Learned estimates of DFT results for materials that may not exist (not first-principles results).

When a neutral Si vacancy in TaFeSi (P-62m) (Si-rich) is calculated with ML-DFT-r2SCAN, the defect formation energy is 2.82 eV.

We ran ML-DFT-r2SCAN on the Zn_Cu + Cu_Zn antisite pair in ZrCu₃Zn₉ (C2/m) (charge: 0) and found that its formation energy of a pair of neighbouring anti-site defects is 0.08 eV.

We ran ML-r²SCAN+rVV10 on 1L-InSe/Ag(110) and found that its unrelaxed work of separation W_sep is 0.62 J/m2.

When a neutral Zn vacancy in ZnAu2O4 (Fddd) (Zn-rich) is calculated with ML-DFT-r2SCAN, the defect formation energy is 5.40 eV.

When orthorhombic RbO(011) covered by hexagonal Cr₂AlC(0001) is calculated with ML-r²SCAN+rVV10 with HSE06 band edges (remark: this method failed a lab check), the Schottky barrier to the conduction band is 2.67 eV.

We ran ML-DFT-HSE06 on the (001) facet of BaI₂·2H₂O (C2/c) (from the bulk band edges) and found that its VBM depth below vacuum is 6.59 eV.

We ran ML-HSE06 + spin-orbit coupling on the In₀.₄₃₇₅Al₀.₃₇₅Ga₀.₁₈₇₅As/In₀.₈₁₂₅Al₀.₁₈₇₅As₀.₃₁₂₅P₀.₆₈₇₅ heterojunction, coherently strained to (110)-oriented In₀.₄₃₇₅Ga₀.₅₆₂₅As (remark: this method failed a lab check) and found that its conduction-band offset (second layer minus the first layer) is 0.02 eV.

We ran ML-r²SCAN+rVV10 with HSE06 band edges on tetragonal Cu₂ZnSiTe₄(001) covered by rock-salt InTe(110) (remark: this method failed a lab check) and found that its Schottky barrier to the conduction band is 0.58 eV.

We ran ML-r²SCAN+rVV10 on the Ag(111)–Al-terminated AlB₂(0001) interface (remark: this method failed a lab check) and found that its ideal work of separation (W_sep) is 2.17 J/m2.

When amorphous Hf₂₃.₃Nb₄.₅Ti₂.₉Ta₁.₆O₆₇.₇ is calculated with ML-r²SCAN+rVV10 (remark: a learned potential made the glass), the modulus of elasticity is 135 GPa.

When Nb on Hf's site in HfTiO4 (P-1) is calculated with ML-DFT-HSE06 (remark: further charges may be stable), the (0/-1) thermodynamic transition level above the valence band edge is 4.23 eV.

We ran ML-DFT-r2SCAN on a neutral lanthanum vacancy defect (Vac_La) in Zn₂LaIn (I4/mmm) (La-rich growth conditions) and found that its defect formation energy is 2.54 eV.

We ran ML-r²SCAN+rVV10 on the Ca_Sb + Sb_Ca antisite pair in CaSb₃ (C2/m) (charge: 0) and found that its formation energy of a pair of neighbouring anti-site defects is 1.48 eV.

When Ta4Co8Rh3Ge (P4/mmm) is calculated with ML-r²SCAN, from the Fermi surface, the ⟨ħω_p⟩ is 2.51 eV.

When the Al₂O₃/Lu₃Si interface is calculated with ML-DFT-r2SCAN (remark: a learned potential made the glass), the unrelaxed work of separation is 3.76 J/m2.

We ran an ML model of a dielectric-dependent hybrid + spin-orbit coupling on the Sr₀.₅Pb₀.₅Zr₀.₇₅Hf₀.₂₅O₃/Ba₀.₅Ca₀.₅SnO₃ heterojunction, coherently strained to (001)-oriented YScO₃ (remark: this method failed a lab check) and found that its valence-band offset (first layer minus the second layer) is 1.71 eV.